Estimates, from a fitted model

# ML-estimated forbidden gap [eV]; ML-estimated incompressibility [GPa]
CaAgIO: 3.26, 42.2
orthorhombic CoMg(GeN<sub>2</sub>)<sub>2</sub> [Pna2<sub>1</sub>, no. 33]: 2.64, 168
Na2Bi2SnTe6 [Cc]: 0.41, 24.0
BaCuOF: 3.11, 63
Li0.91Zn0.09Ge1.9Co0.1N3 [Cmc21]: 3.22, 142
RbPdBrCl<sub>2</sub>: 1.96, 16.0
Ba<sub>2</sub>CuO<sub>3</sub>: 1.35, 95
ZrTa<sub>0.99</sub>P<sub>0.01</sub>N<sub>3</sub>: 1.74, 255
PbAsO2Br: 2.97, 45.9
Ba<sub>6</sub>Cr<sub>5</sub>Sb<sub>3</sub>Se<sub>15</sub>S<sub>3</sub>: 1.05, 40.5
Cu<sub>6</sub>PTe<sub>5</sub>Br: 1.12, 47.9
Ti<sub>0.06</sub>Cr<sub>0.94</sub>Fe<sub>2</sub>Si: 0.07, 227
Cs<sub>0.94</sub>Rb<sub>0.06</sub>AgCl<sub>2</sub>: 4.04, 20.7
SrLa<sub>1.9</sub>Ce<sub>0.1</sub>Ti<sub>3</sub>O<sub>10</sub>: 3.28, 142
CdCu2AsS4: 1.80, 70
Li<sub>3</sub>B<sub>6</sub>BrO<sub>10</sub>: 7.02, 74
CsZr2Se6 [Immm]: 1.16, 24.9
ZnSc<sub>2</sub>O<sub>4</sub>: 5.06, 173
LaSbO<sub>4</sub>: 3.95, 111
Ba<sub>0.85</sub>Eu<sub>0.15</sub>Te<sub>2</sub>P<sub>4</sub>: 1.07, 29.4
Pr<sub>2</sub>V<sub>2</sub>ClO<sub>9</sub>: 3.05, 86
EuBe2Bi2: 0.38, 45.4
CuGeS<sub>3</sub>: 2.04, 34.0
ZnAg<sub>2</sub>(PS<sub>3</sub>)<sub>2</sub>: 2.65, 34.9